Surrogate-model predictions

With ML-predicted r2SCAN+rVV10, we obtain for hafnium monosilicide (110)/Ca3Ti2O7 (100) (remark: this method failed a lab check: work of separation) a W_sep of 1.15 J/m2.
Calculations on P21/m Nb2Se3(10-1) on F-43m InP(110) with ML-predicted r2SCAN+rVV10 (remark: this method failed a lab check: work of separation) yield a W_sep of 0.42 J/m2.
Calculations on LaZn5 (10-10)/gallium arsenide (110) with ML-predicted r2SCAN+rVV10 (remark: this method failed a lab check: work of separation) yield a W_sep of 1.96 J/m2.
With ML-predicted r2SCAN+rVV10, we obtain for aluminum antimonide (110)/zinc orthostannate (100) [spinel (110)] a W_sep of 1.71 J/m2.